hexagonal SrIn2P2 (0001) contacted by tetragonal NbP (001)
functional: ML-r²SCAN+rVV10 with HSE06 band edges
remark: this method failed a lab check
Schottky barrier Φ_n: 0.92 eV

cubic Rb2O (111) contacted by tetragonal YSi2 (001), fit 2
functional: ML-r²SCAN+rVV10 with HSE06 band edges
remark: this method failed a lab check
Schottky barrier Φ_n: 2.11 eV

hexagonal Mg3BN3 (10-10) contacted by hexagonal YGa2 (11-20)
functional: ML-r²SCAN+rVV10 with HSE06 band edges
remark: this method failed a lab check
Schottky barrier Φ_n: 0.80 eV

P-3m1 Sc2C(01-11) on R-3c Al2O3(0001)
functional: ML-r²SCAN+rVV10 with HSE06 band edges
remark: this method failed a lab check
Schottky barrier Φ_n: 2.97 eV

Pnma Ni2Si(100) on R-3c InF3(10-14), fit 2
functional: ML-r²SCAN+rVV10 with HSE06 band edges
remark: this method failed a lab check
Schottky barrier Φ_n: 1.42 eV

Pmmn Ag3Sn(100) on F-43m BAs(111)B, fit 2
functional: ML-r²SCAN+rVV10 with HSE06 band edges
remark: this method failed a lab check
Schottky barrier Φ_n: 1.51 eV

monoclinic LaTaO4 (100) contacted by tetragonal MnPt (101)
functional: ML-r²SCAN+rVV10 with HSE06 band edges
remark: this method failed a lab check
Schottky barrier Φ_n: 1.00 eV

cubic Cu2O (111) contacted by hexagonal Ti5Si3 (10-10)
functional: ML-r²SCAN+rVV10 with HSE06 band edges
remark: this method failed a lab check
Schottky barrier Φ_n: 0.65 eV